# A fitted model's guesses for possibly hypothetical materials (not calculations)

WSiAs$_2$ (P4/mmm, no. 123)
functional: ML-r2SCAN
formation energy from the elements: 0.1 eV/atom

Sr$_6$Pu$_2$InSi$_9$Sn$_3$Au$_{12}$ (P3m1, no. 156)
functional: ML-r2SCAN
formation energy from the elements: -0.6 eV/atom

Fe$_2$Pd$_3$Al$_6$ (P$\bar{3}$m1, no. 164)
functional: ML-r2SCAN
formation energy from the elements: -0.6 eV/atom

LiZrPtAl (F$\bar{4}$3m, no. 216)
functional: ML-r2SCAN
formation energy from the elements: -1.0 eV/atom

Tc$_{12}$Fe$_{17}$ (I$\bar{4}$3m, no. 217)
functional: ML-r2SCAN
formation energy from the elements: 0.1 eV/atom

Sb(SeO$_3$)$_2$ (R3, no. 146)
functional: ML-r2SCAN+rVV10
formation energy from the elements: -0.9 eV/atom

Zr$_{12}$Si$_3$Te$_4$N$_2$F$_3$ (Pmm2, no. 25)
functional: ML-r2SCAN
formation energy from the elements: -1.5 eV/atom

Ta3Cd (C2/m)
functional: ML-r2SCAN
formation energy from the elements: 0.1 eV/atom

Ba3Pd2Bi7 (Cmmm)
functional: ML-r2SCAN+rVV10
formation energy from the elements: -0.6 eV/atom

B$_2$AuBi (P4/mmm, no. 123)
functional: ML-r2SCAN
formation energy from the elements: 0.3 eV/atom

BaEuF$_5$ (C2/c, no. 15)
functional: ML-r2SCAN+rVV10
formation energy from the elements: -3.9 eV/atom

La6Mn2Al12Cu6Pt9Rh3 (Cmcm)
functional: ML-r2SCAN
formation energy from the elements: -0.9 eV/atom

NaNb$_8$Al (Pmma, no. 51)
functional: ML-r2SCAN+rVV10
formation energy from the elements: 0.0 eV/atom

Zr$_6$NiAg$_5$ (Immm, no. 71)
functional: ML-r2SCAN
formation energy from the elements: 0.0 eV/atom

K$_2$MgSiS$_4$ (I$\bar{4}$2m, no. 121)
functional: ML-r2SCAN
formation energy from the elements: -1.4 eV/atom

C32H40Cl4N2Pd (P-1)
functional: ML-r2SCAN+rVV10
formation energy from the elements: -0.1 eV/atom

Zn3RhSe8 (P-1)
functional: ML-r2SCAN
formation energy from the elements: -0.4 eV/atom

Rb3CsTl2Cl6 (C2/m)
functional: ML-r2SCAN+rVV10
formation energy from the elements: -1.9 eV/atom

Ba$_3$CaLa$_5$Sb$_2$Te$_6$ (Amm2, no. 38)
functional: ML-r2SCAN+rVV10
formation energy from the elements: -1.7 eV/atom

HfZr$_2$N$_2$Te (Pmmm, no. 47)
functional: ML-r2SCAN
formation energy from the elements: -1.5 eV/atom

MnCoB$_2$ (Pmma, no. 51)
functional: ML-r2SCAN
formation energy from the elements: -0.3 eV/atom

AgMn$_2$(AsO$_4$)$_2$·2H$_2$O (P1, no. 1)
functional: ML-r2SCAN+U
formation energy from the elements: -1.4 eV/atom

LiMg$_2$Y$_2$PSe$_4$ (P2$_1$, no. 4)
functional: ML-r2SCAN
formation energy from the elements: -1.7 eV/atom

Ag4Bi2O5 (Pnna)
functional: ML-r2SCAN
formation energy from the elements: -0.7 eV/atom

VPd$_6$Cu (P4/mmm, no. 123)
functional: ML-r2SCAN
formation energy from the elements: -0.2 eV/atom

KCoMn$_2$O$_6$ (P$\bar{3}$1m, no. 162)
functional: ML-r2SCAN+U
formation energy from the elements: -1.8 eV/atom

La$_6$Ni$_{23}$ (Fm$\bar{3}$m, no. 225)
functional: ML-r2SCAN
formation energy from the elements: -0.2 eV/atom

L21 Co$_2$MnAl
functional: ML-r2SCAN
formation energy from the elements: -0.3 eV/atom

Y$_6$Ta$_3$Se$_2$ (C2/m, no. 12)
functional: ML-r2SCAN
formation energy from the elements: -0.6 eV/atom

Ca$_2$CdV$_2$O$_8$ (P2$_1$, no. 4)
functional: ML-r2SCAN+rVV10
formation energy from the elements: -2.8 eV/atom

CsSrCa$_2$ (P4mm, no. 99)
functional: ML-r2SCAN
formation energy from the elements: 0.1 eV/atom

Cs2CuFeBr6 (I4/mmm)
functional: ML-r2SCAN+U+rVV10
formation energy from the elements: -1.2 eV/atom